Machine-learned estimates follow: all values approximate what the named method would give, and none is a calculation or measurement. Some random noise has been added.

Turning to Cu(001)/ζ-Fe2N-structured V2C(111) with 5.6 atoms/nm² of phosphorus between film and substrate (remark: not checked against measurements), the ML-predicted r2SCAN relaxed separation work (lower of the values for leaving the impurity on the film or on the substrate) amounts to 1.68 J m-2.
Within the ML-predicted r2SCAN approximation, the interfacial work of separation (both surfaces relaxed, impurity retained by the one that binds it more strongly) for a layer of In(101) on a substrate of rock salt-structured NaF(001) with 1.3e15 fluorine atoms per square centimetre sandwiched between them (remark: not checked against measurements) takes the value 0.4 J m-2.
For the interfacial work of separation (both surfaces relaxed, impurity retained by the one that binds it more strongly) of the Pt(001)/monoclinic tungsten trioxide-structured WO3(010) junction incorporating 0.25 ML of fluorine (remark: not checked against measurements), ML-predicted r2SCAN yields 0.7 J m-2.
Note that the ML-predicted r2SCAN+rVV10 work of separation after relaxation for the interface between Ca(111) and aluminium diboride-structured ScB2(10-11) containing 7.2 atoms/nm² of chlorine (remark: this method has passed no lab check, and failed one on pairs that react) is about 1.4 J m-2.
Modelling Ir(111)/A-type sesquioxide-structured La2O3(0001) with 1.1e15 atoms/cm² of fluorine between film and substrate (remark: this method failed a lab check: a work of adhesion's change between two substrates) with ML-predicted r2SCAN+rVV10, one finds that the relaxed work of separation is 1.1 J m-2.
Our ML-predicted r2SCAN+rVV10 estimate of the separation energy per unit area (after relaxation, impurity kept on the side that minimizes the energy) for the In(101)/ζ-Fe2N-structured Mo2C(111) stack with 7.1 atoms/nm² of phosphorus between the layers (remark: this method has passed no lab check, and failed one on pairs that react) is 1.3 J m-2.
System: TiN(001)/rock salt-structured MgO(110) with 1.3e15 atoms/cm² of oxygen between film and substrate (remark: not checked against measurements); functional: ML-predicted r2SCAN; interfacial work of separation: 1.8 J m-2.
The relaxed work of adhesion for Zr(0001) in contact with Hf-terminated aluminium diboride-structured HfB2(0001) across an interface containing zirconium impurities at 8.4e14 cm⁻² (remark: this method has passed no lab check, and failed one on pairs that react), according to ML-predicted r2SCAN+rVV10, is about 3.72 J m-2.
For the Os(0001)/anti-CdI2-structured Ta2C(01-12) interface after the addition of 3/4 ML of carbon (remark: not checked against measurements), the interfacial work of separation (both surfaces relaxed, impurity retained by the one that binds it more strongly) expected from ML-predicted r2SCAN is about 2.6 J m-2.
Next is Pd(001) on rutile-structured RuO2(101) with 11.7 chlorine atoms per square nanometre where the two meet (remark: not checked against measurements), where ML-predicted r2SCAN puts the impurity-modified work of separation at 0.96 J m-2.
The relaxed work of separation for the Pt(001)/rutile-structured RuO2(110) interface after the addition of 1/3 ML of nitrogen (remark: not checked against measurements), according to ML-predicted r2SCAN, is 1.4 J m-2.
ML-predicted r2SCAN+rVV10 interfacial work of separation (both surfaces relaxed, impurity retained by the one that binds it more strongly) for Tl(0001) on C40-structured TaSi2(10-11) with 12.9 atoms/nm² of magnesium between them (remark: this method has passed no lab check, and failed one on pairs that react): 1.17 J m-2.
The predicted impurity-modified work of separation for the Na(110)/bixbyite-structured Sc2O3(110) interface with 2.9 atoms of oxygen per square nanometre (remark: not checked against measurements), using ML-predicted r2SCAN, is 0.7 J m-2.
As for Ni(001) on HfO2(-111) (baddeleyite type) with 13.7 chlorine atoms per square nanometre where the two meet (remark: this method failed a lab check: a work of adhesion's change between two substrates), the interfacial work of separation (both surfaces relaxed, impurity retained by the one that binds it more strongly) with ML-predicted r2SCAN+rVV10 comes out at 0.7 J m-2.
In ML-predicted r2SCAN, the relaxed work of adhesion associated with TiN(001) bonded to CrB-structured VB(111) with carbon impurities at 4.8e14 cm⁻² in between (remark: not checked against measurements) is 0.9 J m-2.
